According to ML-r2SCAN+D3, non-crystalline Se0.75As0.12Ge0.07Sb0.06 (remark: a learned potential made the glass) has a formation energy E_f of 0.0 eV per atom.
At the ML-DFT (r2SCAN) level, amorphous Sb94Y6 oxide (remark: a learned potential made the glass) shows a formation energy E_f of -1.9 eV per atom.